Estimated by a model fitted to DFT

formula & symmetry & system & method & remark & result \\
\hline
monoclinic ZrO2 & - & Sr_Zr substitutional defect with W occupying one Zr site as its nearest neighbour & surrogate HSE06 & shallow levels aren't counted & location of ε(0/-1) above the valence band edge 3.4 eV \\
monoclinic HfO2 & P21/c & Al on Hf's site next to Be on Hf's site & ML-predicted HSE06 & - & binding energy (positive if they attract) (between neutral defects) 1.5 eV \\
hexagonal La2O3 & P-3m1 & one Zr atom in place of a host La atom and the Fe interstitial side by side & ML-estimated HSE06 & - & energy released by the reaction Zr_La(+1) + Fe_i(+3) → Zr_La–Fe_i(+4) 0.2 eV \\
SiC & F-43m & migration of interstitial hafnium, 3C, charge 0 & ML-predicted r2SCAN & - & migration energy 1.73 eV \\
C & Fd-3m & C_i-Mn_i complex & surrogate HSE06 & - & charge-neutral pair binding energy 5.68 eV \\
CaF2 & Fm-3m & Zn on Ca's site next to interstitial N & ML-HSE06 & - & binding energy (positive if they attract) (Zn_Ca(+1) + N_i(+2) → Zn_Ca–N_i(+3)) 0.72 eV \\
Sc2O3 & - & Ta_int, q = +5, bixbyite & surrogate r2SCAN & - & migration barrier 2.34 eV \\
diamond-cubic Ge & Fd-3m & Ga on Ge's site next to interstitial Be & surrogate HSE06 & - & binding energy of the pair in charge state -1 0.24 eV \\